amorphous Si48N36Na16 oxynitride with 18% N / ML-r2SCAN with HSE06's shift (remark: a learned potential made the glass; this method failed a lab check) / estimated Tauc gap: 4.5 eV
monoclinic Cu2Ni7O12 (space group C2/m) / ML-DFT-r2SCAN / bulk modulus: 173 GPa
rhombohedral Er2PdAl3 (space group R-3m), neutral vacancy on the Al sublattice (VAl), Al-rich regime / ML-DFT-r2SCAN / formation energy: 2.4 eV
rhombohedral TiPbO3 (space group R3m) / ML-DD-r2SCANH with spin-orbit coupling / estimated band gap: 3.5 eV
Pd(100) [Fm-3m] deposited on W2Ni(001) [I4/mcm] / ML-r2SCAN+rVV10 (remark: this method failed a lab check) / work of separation: 5.7 J/m²
Ge2ON2 (space group P21) / ML-DFT-r2SCAN / shear modulus: 59 GPa
monoclinic Cs2ZnSi7Te9S7 (space group P2) / ML-r2SCAN+rVV10 / shear modulus: 8 GPa
VSe2–PtSe2 monolayer interface / ML-r2SCAN+rVV10 with HSE06 band edges (remark: this method failed a lab check) / electron barrier: 1.0 eV
Ta4ZnCo3C3 (space group Cm), (20-1) surface / ML-RPBE / adsorption energy of N by RPBE: -1.2 eV
ScZn12/SiGe(100) contact / ML-DFT-r2SCAN / interface energy: 0.8 J/m²
a-AsSbSe (atomic ratio As:Sb:Se = 36:10:54) / ML-r2SCAN+D3 (remark: a learned potential made the glass) / formation energy: 0.0 eV/atom
In0.75Al0.25As0.3125P0.125Sb0.5625/CdTe grown on MgS0.125Te0.875(001) / ML-HSE06 with spin–orbit coupling (remark: this method failed a lab check) / hole barrier from the first layer into the second: 0.4 eV